Task: estimate the ML-r2SCAN result for the (001) surface of Hf5NbN3 [C2/m].
Answer: vacuum work function 3.76 eV

Task: estimate the ML-r2SCAN+rVV10 result for the (0001) surface of Sr2MgH6 [P-3, trigonal].
Answer: E_vac − E_VBM 4.18 eV

Q: What does ML-HSE06 give for Y2CuNiO6 [P-1]?
A: The predicted VBM–CBM gap is 1.33 eV.

Task: estimate the ML-r2SCAN+rVV10 with HSE06 band edges result for BaWO4(001) covered by Ir(001).
Answer: barrier height Φ_Bn 2.52 eV